A fitted model's guesses for known or invented materials (not calculations)

With ML-r²SCAN, we obtain for WMg [P-3m1] an energy of formation of 0.12 eV per atom. Calculations on amorphous Ge30Se59Te11 with ML-r2SCAN with HSE06's shift (remark: a learned potential made the glass; this method failed a lab check) yield a predicted Tauc gap of 1.37 eV.